Rough figures, taken from calculations and perturbed at random.

With the approximate HSE06 with spin–orbit coupling functional, the conduction-band edge of the second layer above that of the first layer for the GaAs1−xSbx (x = 0.1875)/In0.375Ga0.625As0.3125P0.6875 heterojunction, strained to GaAs (001) works out to about 0.05 eV.
Turning to the interface of Si0.75Ge0.25 on Si(001) (remark: the alloy is an ordered stand-in), the approximate r²SCAN valence-band edge of Si0.75Ge0.25 above that of Si amounts to about 0.10 eV.
The approximate r2SCAN+rVV10 with HSE06 band edges prediction for the conduction-band edge of the top layer above that of the bottom layer of monolayer MoxW1−xSe2 (x = 0.5) stacked on monolayer SnS2 is 1.42 eV.
Within the approximate r²SCAN approximation, the E_mig for 3D diffusion for migration of the Sn interstitial in cubic GaP (F-43m, zinc-blende, neutral) takes the value about 0.82 eV.
Turning to interstitial O in HfO2 (Pca21), the approximate r²SCAN (0/-2) level relative to the valence band maximum amounts to 1.45 eV.
What does approximate r²SCAN give for the E_mig for 3D diffusion of vacancy-mediated Mo diffusion on the Ir sublattice in cubic Ir (Fm-3m, fcc)? about 2.78 eV.
Approximate HSE06 predicts the pairing energy (positive = bound) for neutral defects for the vacancy-B pair (VN–BSi) in sinoite (Si2N2O) (remark: B_Si–v_N can rearrange into a lower defect; v_N(0) can rearrange into a lower defect; v_N can rearrange into a lower defect) to be 4.6 eV.
The approximate r2SCAN+rVV10 with HSE06 band edges prediction for the valence-band edge of the film above that of the substrate of Amm2 BaTiO3(010) on R-3m KTbS2(10-14) (remark: 4f levels left out) is -2.04 eV.
Approximate r2SCAN (VASP, relaxed, k points: 4, spin orbit: False) puts the segregation energy relative to the bulk for Ga for Si in plane 3 (site 4, with 4 Si as neighbours) at a contact of amorphous Ti0.33Si0.67 on Si, sample 2 at -0.84 eV.
Entry for rhombohedral TlBiS2(0001) deposited on cubic Rb2PtCl6(111): approximate r2SCAN+rVV10 with HSE06 band edges valence-band edge of the film above that of the substrate = 2.19 eV.
With exchange and correlation described by approximate r²SCAN, the E(impurity at interface) − E(impurity in bulk Si) for Zn in place of Ge or Si at the interface of Ge on Si(110) (0.8×10¹⁴ per cm²) is -0.84 eV.
Here the metastable (+1/0) level relative to the valence band maximum for the vacancy-Ca pair (VO–CaHf) in monoclinic HfO2 is given by approximate HSE06 as 0.58 eV.
Estimated p-type Schottky barrier height for I41md NbAs(001) on P3121 AlAsO4(01-12) (remark: this method failed a lab check: a barrier's change between two metals on one substrate) (approximate r2SCAN+rVV10 with HSE06 band edges): about 5.30 eV.
In this work, the pairing energy (positive = bound) for H_i (q = -1) + H_i (q = +1) -> (H_i-H_i) (q = 0) for the H-H pair (H_i–H_i) in zinc-blende SiGe (ordered alloy structure) at the approximate r²SCAN level is about 1.86 eV.
If approximate r2SCAN+rVV10 with HSE06 band edges is used for monolayer ZrNBr stacked on monolayer MoSe2 (remark: this method failed a lab check: barrier for holes), the resulting valence-band edge of the bottom layer above that of the top layer is about 1.36 eV.
